Estimates, from a fitted model

For each compound: ML-estimated band gap energy [eV]; ML-estimated Debye temperature θ_D [K]
K3Ni(BO2)5 is 3.88 460
PtSe2O6 is 2.47 250
K4(ZrO5)3 is 4.62 370
PrAlSO6 is 6.78 500
Cs1.9K0.1AgBiBr6 is 2.14 140
Co0.8Ni0.2Si3P3 is 1.37 610
TaCuSe3 is 0.78 200
ZrSiSe4 is 1.63 220
Cu1.92O0.9N0.045B0.135 is 2.12 250
orthorhombic O7Sm3Te (space group Cmcm, No. 63) is 4.16 420
Al5Si3N is 0.96 530
Cs2Sn(PS3)2 is 2.78 160
Ge0.001Eu0.5Se1.499 is 0.85 190
Ga0.98In0.02As0.059Sb0.941 is 0.65 270
GdIn3O6 is 3.29 400
Sr2Mg(TlO3)2 is 2.41 320
Bi0.8Sb1.2Se2.73S0.27 is 0.93 170
RbCo0.06Mn0.94B3O6 is 4.15 430
SrMg2P2 is 2.09 420
PbMnSO (space group Cmcm) is 1.49 220
Si0.999Sn0.001 is 1.10 630
BaBe2As2 is 0.94 350
ZrSe6S0.6Cl5.4 is 2.01 150
Rb2Cd3Sn6Se11S is 1.55 160